Estimates, from a fitted model

Each compound, then its ML-estimated atomic volume Ω [Å³]
GaAs2C13O10 16.4
KBrCl4 29
Nb5Eu5Cd2O 24
CeFe2Si2 16.1
LaTaTeO6 14.5
BaW2O5 13.6
Ba2NaSi8Fe5O24 12.4
Al0.9Ga0.1F3 [R-3c, rhombohedral] 10.9
Mg2In2PHO3 15.2
Dy2Al3Co 19.1
HoTl2B6BrO11 13.8
TiH5C5IN3O2 [P2_1/c, monoclinic] 13.4
Fe2Te2H6SeO13 11.1
GaC2H6TeCl3 [Pbcm, orthorhombic] 16.5
La2ScO3 15.6
In2SnC10Br2O10 [P2_1/c, monoclinic] 19.3
Cs2Te3 45
EuGaBi3Se7 27
BaEuCd4Sb2P2 27
TmAl2C2 12.7
K4MgTe8CO29 14.4
Co3Ge2S2 13.8
YbCoAs5O10 14.9
SbBr5 37